Surrogate-model predictions for materials that may not exist (not simulated directly):

ML-r2SCAN+rVV10 predicts that Pb(001)/CaF2(111) (fluorite type) (remark: this method failed a lab check) has an interfacial cleavage energy of 0.2 J/m2.
an ML model of a dielectric-dependent hybrid with spin–orbit coupling predicts that the junction between KTa0.25Nb0.75O3 and LaAl0.5Y0.5O3, pseudomorphic on PrScO3(001) (remark: this method failed a lab check) has a ΔEv (KTa0.25Nb0.75O3 relative to LaAl0.5Y0.5O3) of 0.2 eV.
ML-DFT-r2SCAN gives Ni3Mo2Al18 (R-3m) a mean linear CTE at 300 K of 11 ppm/°C.
ML-DFT-r2SCAN gives the (001) facet of Pa2GeO6 (P-1) a surface formation energy of 0.2 J/m2.
an ML model of the study of adsorption in HSE06+D4 (starting from r2SCAN's structures) predicts that the (10-12) facet of Ga2Fe3V (P-3m1) has a CO adsorption energy (HSE06+D4) of -2.3 eV.
an ML model of a dielectric-dependent hybrid with spin–orbit coupling predicts that the junction between β-Ga2O3 and β-Al1.5Ga0.5O3, pseudomorphic on β-Al0.75Ga1.25O3(010) (remark: this method failed a lab check) has a ΔEc (β-Al1.5Ga0.5O3 relative to β-Ga2O3) of 1.5 eV.
ML-r2SCAN+rVV10 predicts that the (01-14) facet of Ti3MgSe6 (P-3m1) has a work function Φ of 4.9 eV.
ML-r2SCAN+rVV10 predicts that Cd12Mg3Ge4Te16S3 (P21) has a compression modulus of 39 GPa.
an ML model of a dielectric-dependent hybrid with spin–orbit coupling gives SrSnO3/SrZr0.25Ti0.75O3 on SrSnO3(001) (remark: this method failed a lab check) a ΔEc (SrZr0.25Ti0.75O3 relative to SrSnO3) of 0.1 eV.
ML-DFT-r2SCAN predicts that Au2Gd2GeSi (P-6m2) has a ħω_p of 2.6 eV.
ML-r2SCAN+rVV10 with HSE06 band edges gives P21/m In6S7(101) on C2/c ZnSiO3(100) a ΔEv (In6S7 relative to ZnSiO3) of 3.0 eV.
an ML model of a dielectric-dependent hybrid with spin–orbit coupling predicts that the junction between PbZrO3 and BiScO3, pseudomorphic on BaHf0.75Ge0.25O3(001) (remark: this method failed a lab check) has a ΔEv (PbZrO3 relative to BiScO3) of 0.1 eV.
ML-DFT-r2SCAN gives InCr2Nb3 (Fd-3m) a compression modulus of 149 GPa.
ML-r2SCAN with HSE06 band edges predicts that interstitial Zn in Zn2GeO4 (I-42d) (remark: further charges may be stable) has a (+1/0) CTL above the VBM of 3.7 eV.
ML-PBEsol with spin–orbit coupling predicts that VZrAs (Pnma) has an intrinsic resistivity at 300 K of 48 micro-ohm cm.
ML-r2SCAN with hybrid band edges gives amorphous Ta0.7Er0.3O2.2/1L WSe2 (remark: a learned potential made the glass; this method failed a lab check; 4f levels left out) a CBO (Ta0.7Er0.3O2.2 relative to WSe2) of 0.8 eV.